{"compound": "amorphous SiO2–Al2O3–P2O5 (61.1 mol% SiO2, 28.5 mol% Al2O3, 10.4 mol% P2O5)", "method": "ML-r²SCAN+rVV10", "remark": "a learned potential made the glass", "mean coordination of the cations": 4.09}